Values estimated by a neural network for known or invented materials:

## Ca3AlHO4 (I4/mcm)
ML-r²SCAN+rVV10 results
formation energy from the elements: -2.90 eV atom⁻¹

## film of crystalline Zr3Tc on a-Al2O3
ML-DFT (r2SCAN) results
remark: a learned potential made the glass
unrelaxed work of separation: 3.77 J m⁻²

## amorphous Si0.66Sr0.21Y0.13O1.725
ML-DFT (r2SCAN) results
remark: a learned potential made the glass
estimated E_g (with band tails): 4.53 eV

## Cu16ReB15S32 (P-4), (110) surface
ML-r²SCAN+rVV10 results
surface energy per unit area: 0.59 J m⁻²

## orthorhombic Ba2TlBi2 (Immm)
ML-DFT (r2SCAN) results
shear modulus: 15.4 GPa

## YZr2NbO8 (C2), (001) surface
ML-DFT (r2SCAN) results
surface energy per unit area: 1.24 J m⁻²

## cubic MgBe3Te4 (P-43m), substitutional vanadium impurity at the magnesium site
ML-r²SCAN with HSE06 band edges results
remark: further charges may be stable
E(-1/0) - E_VBM: 2.53 eV

## hexagonal Mg2W3O8 (P63mc), at T = 300 K
ML-DFT (r2SCAN) results
κ_L (isotopically pure): 18.7 W/(m K)

## (Be,W)O_x-inserted amorphous SiO2/HfO2 (inserted cations: 50% Be, 50% W)
ML-DFT (r2SCAN) results
remark: a learned potential made the glass; this method failed a lab check; the HfO2 is largely crystalline
ΔV_T: 0.010 V

## rhombohedral Bi6S6TeBr4 (R-3m)
ML-hybrid DFT (HSE06) results
formation energy from the elements: -0.49 eV atom⁻¹

## Fm-3m Pt(110) on I4/mmm La2O2Te(101), fit 3
ML-r²SCAN+rVV10 results
remark: this method failed a lab check
work of separation: 1.82 J m⁻²

## NiBPtRh (C2/m)
ML-DFT (r2SCAN) results
free-carrier plasma frequency: 4.29 eV